Estimated by a model fitted to DFT

Crystal	Space group	System	Method	Remark	Result
4H-SiC	-	Ga occupying one C site paired with the S_Si substitutional defect at nearest-neighbour distance	ML-HSE06	shallow levels aren't counted	0/-1 ionization level above the VBM 2.78 eV
rutile SnO2	P42/mnm	Ca occupying one Sn site and interstitial N on neighbouring sites	ML-predicted HSE06	shallow levels aren't counted	(0/-1) level measured from the valence band maximum 2.31 eV
monoclinic HfO2	P21/c	Mn at an interstitial site adjacent to C at an interstitial site	ML-HSE06	-	energy lowering upon pairing, C_i(-1) + Mn_i(0) → C_i–Mn_i(-1) 1.68 eV
monoclinic ZrO2	-	K interstitial directly beside substitutional N on the O site	ML-estimated HSE06	-	binding energy associated with N_O(-1) + K_i(+1) → N_O–K_i(0) 0.36 eV
Al2O3	C2/m	Cr(i) carrying total charge +2, θ-phase	ML-estimated HSE06	-	hopping barrier for long-range diffusion 0.73 eV
low quartz (SiO2)	-	hafnium at a silicon site paired with substitutional potassium on the silicon sublattice	ML-predicted HSE06	shallow levels aren't counted	transition level above valence band (-1/-2) 3.68 eV
silicon	-	V_Si-Cr_i pair	estimated HSE06	-	neutral complex dissociation energy 2.87 eV
wurtzite GaN	P63mc	B on the Ga sublattice in the first coordination shell of B at a site normally held by Ga	surrogate HSE06	shallow levels aren't counted	thermodynamic +1/0 level above the valence band 0.6 eV